Surrogate-model predictions for real and hypothetical materials (not calculations)

Calculations on a (001)-oriented Fe(SeO$_{4}$)F surface (space group C2/c) with ML-r2SCAN+U yield a predicted energy gap at the surface of 2.25 eV.